ML-r2SCAN meta-GGA predicts that Ga1 Ru6 Ti5 (No. 71) has a shear modulus μ of 118 GPa. ML-r2SCAN meta-GGA predicts that a neutral aluminum-site vacancy in Al1 Ga1 Hf2 (No. 63) (Al-rich) has an energy of formation of 2.7 eV. ML-r2SCAN+rVV10 gives a L12 NbRh3 (111)/cubic SrS (100) stack (remark: this method failed a lab check) a W_sep of 1.3 J/m2. ML-r2SCAN+rVV10 with HSE06 band edges gives Ni on Zr's site in ZrS2 (R-3m) (in the growth that favours it most) (remark: further charges may be stable) a formation energy with the Fermi level at midgap of 1.9 eV. ML-r2SCAN meta-GGA predicts that Cu4 La1 Pd1 (No. 187) has an estimated E_gap of 0.0 eV. ML-r2SCAN+rVV10 with HSE06 band edges gives monoclinic Gd3BiO3 (100)/cubic Lu2O3 (110) (remark: 4f levels left out) a valence-band edge of Gd3BiO3 above that of Lu2O3 of 4.6 eV. ML-HSE06 with spin–orbit coupling predicts that an Al0.125In0.875P/GaP heterostructure on InP(001) (remark: this method failed a lab check) has a conduction-band edge of GaP above that of In0.875Al0.125P of -0.1 eV. ML-r2SCAN meta-GGA gives Ag1 Cu2 Mn3 Na3 Se6 (No. 156) a high-frequency dielectric constant of 6.7. ML-r2SCAN meta-GGA predicts that B5 Si1 Ti3 (No. 63) has a shear modulus μ of 212 GPa. ML-r2SCAN meta-GGA predicts that a neutral silicon-site vacancy in Al4 O8 Si1 (No. 12) (Si-rich) has an energy of formation of 14.6 eV. ML-r2SCAN+rVV10 gives amorphous Si-Te-S (33 at.% Te and 30 at.% S, balance Si) (remark: a learned potential made the glass) a formation energy relative to the pure elements of -0.2 eV atom⁻¹. ML-r2SCAN meta-GGA predicts that amorphous SiO2/HfO2 with a mixed-oxide dipole layer (75% Ba, 25% Na) (remark: a learned potential made the glass; this method failed a lab check; the HfO2 is largely crystalline) has a V_t shift of -1.45 V. ML-r2SCAN+rVV10 predicts that amorphous Ge-Se-Ga (27 at.% Se and 24 at.% Ga, balance Ge) (remark: a learned potential made the glass) has a ρ of 5.1 g/cm^3. ML-r2SCAN+U gives Mn3 O10 Zn1 (No. 2) a shear modulus μ of 28 GPa. ML-r2SCAN meta-GGA gives Ba2 O24 Zr11 (No. 1) a low-frequency dielectric constant of 23. ML-r2SCAN with hybrid band edges predicts that amorphous La1O0.91N0.39 on monolayer MoS2 (remark: a learned potential made the glass; this method failed a lab check) has an electron barrier height of 2.2 eV. ML-r2SCAN meta-GGA predicts that Ag2CdTiTe2S2 (Pc) (temperature: 300) has an average LTC at room temperature excluding isotope scattering, from r2SCAN Boltzmann transport calculations of 0.6 W m⁻¹ K⁻¹. ML-r2SCAN+rVV10 gives Au1 Bi2 Nb7 O25 Sc2 (No. 1) an E_f of -2.7 eV atom⁻¹. ML-HSE06 hybrid DFT gives Ce4 F32 Ir3 Na9 (No. 221) an estimated E_gap of 2.3 eV. ML-r2SCAN+rVV10 gives the P–S antisite pair in P2 Pd3 S8 (No. 164) (charge: 0) a defect formation energy E_form of a closely spaced antisite pair of 3.1 eV. ML-r2SCAN with hybrid band edges gives an a-Ti0.8Zn0.2O1.54N0.17 gate dielectric on SiGe (remark: a learned potential made the glass; this method failed a lab check) an electron barrier height of 0.5 eV. ML-DFT (PBEsol) gives Ge2 O7 Sc2 (No. 92) an estimated E_gap of 4.0 eV. ML-r2SCAN+rVV10 gives Al(111) on Mo2N(001) (anti-anatase structure) (remark: this method failed a lab check) a W_sep of 2.8 J/m2. ML-r2SCAN meta-GGA predicts that a dilute Ti solute in Ru (P63/mmc) has a heat of solution with respect to the pure elemental solute of -1.1 eV.